These calculated values have been blurred a little, so none is exact.

Within the approximate r²SCAN (VASP, relaxed) approximation, the ΔE_seg (bulk reference) for Se for Si in plane 2 (site 1, with 3 Ge and 1 Si as neighbours) at a contact of amorphous Ti0.50(Si,Ge)0.50 on Si0.5Ge0.5, wide sample 1 takes the value about -1.58 eV.
According to approximate DFT-r2SCAN, the upper-bound migration barrier for 3D percolation for W hopping between interstitial positions in ZrO2 (No. 14, monoclinic, charge state +2) equals 3.1 eV.
Modelling diffusion of Rh-site Mn via Rh vacancies in Rh (No. 225, fcc) with approximate DFT-r2SCAN, one finds that the diffusion activation energy is about 3.21 eV.
For the metastable (0/1-) charge transition level above the VBM for the Ca–Ge complex (Ca_Al–Ge_Al) in α-Al2O3 (No. 167), the approximate DFT-r2SCAN value is about 4.80 eV.
Using approximate r²SCAN with HSE06 band edges, we find that the n-SBH for TaSi2 on InP(110) (remark: this method failed a lab check: a barrier's change between two contacts on one III–V crystal; this method failed a lab check: a barrier's change between two nitrides or other such compounds on Si or Ge) is 0.2 eV.
What does approximate DFT-r2SCAN give for the interfacial segregation energy relative to bulk Si0.75Ge0.25 of Be in place of Ge or Si at the interface of Si0.75Ge0.25 on Si(001) (0.84×10¹⁴ per cm²) (remark: the alloy is an ordered stand-in)? 0.05 eV.
With the approximate DFT-HSE06 functional, the solute energy within In0.5Ga0.5P referenced to that within GaAs for Fe_Ga or Fe_In at the In0.5Ga0.5P/GaAs(001) interface (1.56×10¹⁴ per cm²) works out to about -0.03 eV.
The value we adopt for the approximate DFT-HSE06 E_bind (neutral pair from neutral constituents, positive if bound) of Cl on O's site next to F on O's site in monoclinic ZrO2 (P21/c) is about 0.1 eV.
